Estimates only: a machine-learned model predicted what each named method would give, and no value below is a calculation or measurement. Some random noise has been added.

The ML-HSE06 data give the binding energy for the 1NN complex of a single Cu interstitial with interstitial Zr in silicon (remark: all defects neutral) as 0.9 eV.
At the ML-HSE06 level, the association energy (energy released on pairing, with all species neutral) for a pair of adjacent defects in SiGe comprising vanadium at an interstitial site and one Re atom in place of a host Ge atom is about 2.0 eV.
In the ML-HSE06 description of the nearest-neighbour pair of Cu substituting for Ge and one Pt atom in an interstitial position in SiGe, ordered as zinc blende (the real alloy is random), the neutral-state binding energy is 1.9 eV.
We report the ML-HSE06 binding energy for a defect pair in SiGe, ordered as zinc blende (the real alloy is random) with Zr substituting for Si next to a single Zr atom replacing Si (remark: all defects neutral) as about 0.13 eV.
System: the complex formed when the H interstitial joins a vacant site bordered by three Te in substitutional positions in Ge (Fd-3m) (remark: all defects neutral); functional: ML-HSE06; interstitial trapping energy: about 1.92 eV.
When one S atom in an interstitial position adjacent to interstitial Li in Ge (remark: all defects neutral) is treated with ML-HSE06, the binding energy is 0.55 eV.
The attachment energy (one extra neutral interstitial joining a neutral cluster, positive if bound) for a vacancy decorated with four B on adjacent substitutional sites in germanium with a single F interstitial attached, according to ML-HSE06, is about 3.20 eV.
Result for a single C atom replacing Si adjacent to substitutional Cd on the Si site in silicon, ML-HSE06 level, neutral-pair binding energy: about 1.0 eV.
ML-HSE06 predicts the pair dissociation energy (energy needed to split the neutral pair into isolated neutral defects) for the 1NN complex of substitutional Br on the Si site with one vanadium atom in an interstitial position in silicon to be about 1.26 eV.
In ML-HSE06, the binding energy (cost of moving the two defects far apart, all species neutral) associated with Ag occupying one Si site with one As atom in place of a host Si atom as its nearest neighbour in SiGe is 1.1 eV.
In the case of a pair of adjacent defects in Ge comprising one C atom in place of a host Ge atom and O occupying one Ge site (remark: all defects neutral), the binding energy from ML-HSE06 is 0.2 eV.
